# Approximate values from a learned model for real and hypothetical materials (not first-principles results)

ML-hybrid DFT (HSE06) gives a vanadium-for-Zn substitution in Zn₂Sn₂As₃P (C2) (remark: further charges may be stable) a (+/0) CTL above the VBM of 0.63 eV.
ML-DFT (r2SCAN) predicts that an Ag₂HgSiSe₃Te(0 1 0) slab (P1) has a surface energy per unit area of 0.24 J/m2.